Estimated by a model fitted to DFT

Task: estimate the ML-predicted HSE06 result for one Mn atom in an interstitial position with the Mg_Si substitutional defect as its nearest neighbour in 4H-SiC [P63mc].
Answer: binding energy (positive if they attract) (Fermi level at mid-gap) 2.3 eV

Task: estimate the ML-HSE06 result for the Mn_Al-Fe_i complex in wurtzite AlN [P63mc] (remark: shallow levels aren't counted).
Answer: transition level above valence band (0/-1) 4.26 eV

Q: What does ML-HSE06 give for Re on Al's site next to Y on Al's site in α-Al2O3 [R-3c]?
A: The binding energy (positive if they attract) (Re_Al(-2) + Y_Al(0) + e⁻ → Re_Al–Y_Al(-3)) is 0.69 eV.

Q: What does ML-estimated r2SCAN give for Se_N with a neighbouring V_N with charge 0 in wurtzite GaN?
A: The migration barrier is 4.54 eV.

Q: What does ML-HSE06 give for Sb occupying one Si site as a nearest neighbour of interstitial Li in silicon?
A: The reaction energy gain for Sb_Si(+1) + Li_i(+1) + 2 e⁻ → Sb_Si–Li_i(0) is -0.1 eV.

Task: estimate the estimated HSE06 result for the nearest-neighbour configuration of the Mg-on-Hf substitution and As substituting for O in polar orthorhombic HfO2.
Answer: binding energy of the neutral pair 4.08 eV

Q: What does ML-predicted HSE06 give for substitutional La on the Zr sublattice next to Zn at a Zr site in HfZrO4 [Pc] (an ordered alloy)?
A: The defect-pair binding energy for La_Zr(-1) + Zn_Zr(-2) → La_Zr–Zn_Zr(-3) is -0.03 eV.

Q: What does estimated HSE06 give for a Ga_O substitution paired with a Zr_Y substitution in bixbyite Y2O3 (remark: shallow levels aren't counted)?
A: The ε(+6/+4) − E_V is 1.52 eV.

Task: estimate the ML-r2SCAN result for the Re_Zr-V_Zr pair in rock-salt ZrN.
Answer: migration energy 3.9 eV

Task: estimate the ML-predicted HSE06 result for scandium at a gallium site beside lithium substituting for gallium in monoclinic Ga2O3.
Answer: energy released by the reaction Li_Ga(-1) + Sc_Ga(0) → Li_Ga–Sc_Ga(-1) 0.14 eV

Q: What does estimated HSE06 give for interstitial Ni and Li substituting for B on neighbouring sites in cubic BN?
A: The complex binding energy with E_F at the conduction band's bottom is 0.59 eV.

Q: What does surrogate HSE06 give for a vacancy of Ge next to interstitial Be in SiGe, ordered as zinc blende (the real alloy is random)?
A: The binding energy (positive if they attract) (v_Ge(0) + Be_i(0) → v_Ge–Be_i(0)) is 2.31 eV.